According to ML-r2SCAN, SnGa6Mg2 (Imm2) has a width of hyperbolic range of 0.000 eV.